ML estimates:

Compound	Symmetry	Theory	Remark	Result
NaNO3(10-14)/CaSb2O6(10-12) interface	-	ML-r2SCAN+rVV10 with HSE06 band edges	-	valence offset (film less substrate) -0.04 eV
Na(110)/fluorite-type CeO2(110) interface	-	ML-r2SCAN+rVV10 with HSE06 band edges	-	electron barrier 0.69 eV
Al0.5Ga0.5As0.0625Sb0.9375/In0.25Ga0.75As0.75Sb0.25, coherently strained to (001)-oriented InAs	-	ML-HSE06 with spin–orbit coupling	this method failed a lab check	hole barrier from the first layer into the second -0.02 eV
cesium rubidium silver iodide CsRbAg4I6	Pnma	ML-r2SCAN+rVV10	-	hole mass 1.57 m_e